Surrogate-model predictions

crystal	case	functional	result
ZrO2	+3 state of the Y interstitial, tetragonal	surrogate r2SCAN	migration enthalpy 2.37 eV
zinc-blende ZnTe	Mn_i^0	surrogate HSE06	migration barrier 0.49 eV
SiC	+3 state of As(i), 3C	ML-predicted r2SCAN	kinetic barrier to long-range diffusion 3.45 eV